Surrogate-model predictions for known or invented materials (not simulated directly):

With ML-r²SCAN+rVV10, we obtain for Pt(111)/anatase-structured TiO$_{2}$(101) (remark: this method failed a lab check) a work of separation of 0.83 J/m².
With ML-r²SCAN+rVV10, we obtain for Na(110) on NaTaO3(010) (orthorhombic perovskite structure) (remark: this method failed a lab check) a work of separation of 0.58 J/m².
With ML-r²SCAN+rVV10, we obtain for Sb(0001) on MgSiN2(010) (β-NaFeO2 structure) (remark: this method failed a lab check) a work of separation of 0.45 J/m².
With ML-r²SCAN+rVV10, we obtain for Ni(111)/LaAlO$_{3}$(10−10) (remark: this method failed a lab check) a work of separation of 1.24 J/m².
With ML-r²SCAN+rVV10, we obtain for Rh(111)/CeO$_{2}$(111) (remark: this method failed a lab check) a work of separation of 1.79 J/m².
Calculations on CuPd(110)/HfC(001) with ML-r²SCAN+rVV10 (remark: this method failed a lab check) yield a work of separation of 2.85 J/m².
Calculations on Mo(110)/BeO(10−10) with ML-r²SCAN+rVV10 (remark: this method failed a lab check) yield a work of separation of 1.11 J/m².
Calculations on W(110)/Mo-terminated Mo$_{3}$Si(001) with ML-r²SCAN+rVV10 (remark: this method failed a lab check) yield a work of separation of 4.74 J/m².
With ML-r²SCAN+rVV10, we obtain for Pd(111) on Si-ended Mo3Si(110) (A15 structure) (remark: this method failed a lab check) a work of separation of 4.12 J/m².
Calculations on CuPd(110)/VSi-terminated V$_{3}$Si(001) with ML-r²SCAN+rVV10 (remark: this method failed a lab check) yield a work of separation of 4.12 J/m².
With ML-r²SCAN+rVV10, we obtain for Ti(0001)/La$_{2}$SiO$_{5}$(100) (remark: this method failed a lab check) a work of separation of 1.79 J/m².
Calculations on RuAl(110)/CaF$_{2}$(110) with ML-r²SCAN+rVV10 (remark: this method failed a lab check) yield a work of separation of 0.56 J/m².
Calculations on W(110)/polar orthorhombic hafnia-structured ZrO$_{2}$(210) with ML-r²SCAN+rVV10 (remark: this method failed a lab check) yield a work of separation of 1.71 J/m².
With ML-r²SCAN+rVV10, we obtain for In(101)/Pt$_{2}$Si(100) (remark: this method failed a lab check) a work of separation of 2.18 J/m².
With ML-r²SCAN+rVV10, we obtain for TiN(001) on MoB(112) (α-MoB structure) (remark: this method failed a lab check) a work of separation of 2.22 J/m².
With ML-r²SCAN+rVV10, we obtain for Ni(111)/NbO(110) (remark: this method failed a lab check) a work of separation of 3.35 J/m².
Calculations on Ca(001)/N-terminated Ta$_{2}$N(11−21) with ML-r²SCAN+rVV10 (remark: this method failed a lab check) yield a work of separation of 1.80 J/m².
With ML-r²SCAN+rVV10, we obtain for Cu$_{3}$Au(111)/RhSi(001) (remark: this method failed a lab check) a work of separation of 2.69 J/m².
Calculations on RuAl(110)/TaSi$_{2}$(11−21) with ML-r²SCAN+rVV10 (remark: this method failed a lab check) yield a work of separation of 4.20 J/m².
With ML-r²SCAN+rVV10, we obtain for Sb(0001)/LaAlO$_{3}$(10−10) (remark: this method failed a lab check) a work of separation of 0.34 J/m².
With ML-r²SCAN+rVV10, we obtain for Pb(111)/quartz-structured SiO$_{2}$(0001) (remark: this method failed a lab check) a work of separation of 0.23 J/m².
Calculations on Rh(001)/C49-structured TiSi$_{2}$(001) with ML-r²SCAN+rVV10 (remark: this method failed a lab check) yield a work of separation of 5.43 J/m².
With ML-r²SCAN+rVV10, we obtain for Ag(001)/CaWO$_{4}$(001) (remark: this method failed a lab check) a work of separation of 0.47 J/m².
With ML-r²SCAN+rVV10, we obtain for Nb(110) on LaPO4(001) (monazite structure) (remark: this method failed a lab check) a work of separation of 1.20 J/m².
Calculations on Bi(0001)/ZrSiO$_{4}$(100) with ML-r²SCAN+rVV10 (remark: this method failed a lab check) yield a work of separation of 0.36 J/m².
Calculations on Ti(0001)/VB(101) with ML-r²SCAN+rVV10 (remark: this method failed a lab check) yield a work of separation of 5.13 J/m².
With ML-r²SCAN+rVV10, we obtain for Ir(001)/ReB$_{2}$(11−20) (remark: this method failed a lab check) a work of separation of 5.91 J/m².
Calculations on Cd(0001) on Mo-ended Mo3Si(110) (A15 structure) with ML-r²SCAN+rVV10 (remark: this method failed a lab check) yield a work of separation of 2.62 J/m².
Calculations on Cr(110) on PtSi(011) (MnP structure) with ML-r²SCAN+rVV10 (remark: this method failed a lab check) yield a work of separation of 3.48 J/m².
With ML-r²SCAN+rVV10, we obtain for Cu(111)/BaSO$_{4}$(100) (remark: this method failed a lab check) a work of separation of 0.48 J/m².
With ML-r²SCAN+rVV10, we obtain for Tl(0001)/Si$_{2}$N$_{2}$O(110) (remark: this method failed a lab check) a work of separation of 0.91 J/m².
With ML-r²SCAN+rVV10, we obtain for Ti(0001)/YF$_{3}$(010) (remark: this method failed a lab check) a work of separation of 0.98 J/m².